# Approximate values from a learned model (not simulated directly)

Q: What does ML-r²SCAN give for the (210) face of MgSc2Se5Sn (Fd-3m)?
A: The valence band maximum below the vacuum level is 5.00 eV.

Q: What does ML-r²SCAN give for the (107) face of KLiMgTe2 (I-4m2)?
A: The valence band maximum below the vacuum level is 4.84 eV.

Task: estimate the ML-r²SCAN result for the (101) face of AlCF6OZn (Pnma).
Answer: valence band maximum below the vacuum level 8.22 eV

Task: estimate the ML-r²SCAN result for the (21-32) face of CsLiO8Re2 (P-3m1).
Answer: valence band maximum below the vacuum level 7.96 eV

Task: estimate the ML-r2SCAN+U+rVV10 result for the (10-10) face of CFeO6SeTl (R-3).
Answer: valence band maximum below the vacuum level 6.43 eV

Q: What does ML-r²SCAN give for the (211) face of calcium orthogermanate (Ca2GeO4) (Fd-3m)?
A: The valence band maximum below the vacuum level is 5.01 eV.

Task: estimate the ML-r²SCAN result for the (10-14) face of KS2Y (R-3m).
Answer: valence band maximum below the vacuum level 5.02 eV

Task: estimate the ML-r²SCAN result for the (010) surface of LiCdGaSe3 (Cm).
Answer: valence band maximum below the vacuum level 6.11 eV